Sm3Si2O8Cl in Pnma
functional: ML-r²SCAN
direction-averaged phonon thermal conductivity of the isotopically pure crystal at 300 K from the Boltzmann transport equation with r2SCAN: 2.54 W/(m K)

Ba3CrSbWO9 in P21/c, at 300 K
functional: ML-r2SCAN+U
κL (isotopically pure): 2.84 W/(m K)

orthorhombic BaSr₂Sn₃Bi₆O₁₈ in Pna2₁, evaluated at temperature T = 300 K
functional: ML-r²SCAN
κL (isotopically pure): 1.43 W/(m K)

CaTiO3 in R3c
functional: ML-r²SCAN
direction-averaged phonon thermal conductivity of the isotopically pure crystal at 300 K from the Boltzmann transport equation with r2SCAN: 5.6 W/(m K)